Provenance: each value below was estimated by a machine-learned model emulating the named method, and none was calculated or measured. Some random noise has been added.

The ML-r2SCAN+rVV10 impurity-modified work of separation for a film of Ag(111) on fluorite-type NiSi2(111) with 1.0e15 Mg atoms per square centimetre at the interface (remark: this method has passed no lab check, and failed one on pairs that react) is 2.2 J/m2.
ML-r2SCAN predicts the relaxed adhesion energy (work per area to split the interface, minimized over which surface keeps the impurity) for the Ag(111)-on-rock salt-type TiN(110) interface carrying 2/3 ML of B (remark: not checked against measurements) to be 1.9 J/m2.
This section concerns Ag(111) on SiO2(001) (α-cristobalite structure) with 1 ML of S where the two meet (remark: not checked against measurements), whose work of adhesion (energy per area to part the interface into relaxed surfaces, leaving the impurity where the energy is lower) in ML-r2SCAN is about 0.3 J/m².
If ML-r2SCAN is used for the V(110)/rutile-type TiO2(100) junction incorporating 3.7 atoms/nm² of Zr (remark: not checked against measurements), the resulting relaxed interfacial work of separation is 2.77 J/m2.
Here the relaxed separation energy per unit area for the NiAl(110)/ZrSi(111) (FeB structure) interface after the addition of 14.1 atoms of Si per square nanometre (remark: this method has passed no lab check, and failed one on pairs that react) is given by ML-r2SCAN+rVV10 as 2.4 J/m².
System: La(001) bonded to Nb2C(01-11) (anti-CdI2 structure) with Ti at 1.50 monolayer coverage in between (remark: this method has passed no lab check, and failed one on pairs that react); functional: ML-r2SCAN+rVV10; relaxed work of separation (impurity left on the energetically preferred surface): 2.66 J/m².
In the case of Ag(111) on TaN-ended Ta2N(11-21) (ε-Fe2N structure) with 9.8 atoms/nm² of H between them (remark: this method has passed no lab check, and failed one on pairs that react), the relaxed separation energy per unit area from ML-r2SCAN+rVV10 is 1.35 J/m².
The value we adopt for the ML-r2SCAN+rVV10 relaxed film-substrate work of separation of the In(101)/B-ended aluminium diboride-type MgB2(0001) interface after the addition of 1.2e15 atoms/cm² of S (remark: this method has passed no lab check, and failed one on pairs that react) is about 1.0 J/m2.
Evaluating the relaxed interfacial work of separation for RuAl(110)/fluorite-type CaF2(110) with 4.8 F atoms per square nanometre between film and substrate (remark: not checked against measurements) with ML-r2SCAN gives about 0.5 J/m2.
Density functional theory with ML-r2SCAN+rVV10 puts the relaxed interfacial work of separation for Cd(0001) on V-ended aluminium diboride-type VB2(0001) with 7.4 Cl atoms per square nanometre between them (remark: this method has passed no lab check, and failed one on pairs that react) at about 0.3 J/m².
Method: ML-r2SCAN+rVV10; property: relaxed work of separation (impurity left on the energetically preferred surface); structure: a layer of Bi(0001) on a substrate of corundum-type Al2O3(0001) with B at a dose of 1.2e15 cm^-2 sandwiched between them (remark: this method failed a lab check: a work of adhesion's change between two substrates); value: about 0.5 J/m².
We consider La(111)/MnP-type PdSi(011) with 2/3 ML of Si between film and substrate (remark: this method has passed no lab check, and failed one on pairs that react), for which the ML-r2SCAN+rVV10 interfacial work of separation is 2.5 J/m2.
As for an interface holding H at a dose of 1.3e15 cm^-2 between Sn(100) and PtSi(210) (MnP structure) (remark: not checked against measurements), the interfacial work of separation (both surfaces relaxed, impurity retained by the one that binds it more strongly) with ML-r2SCAN comes out at 0.4 J/m2.
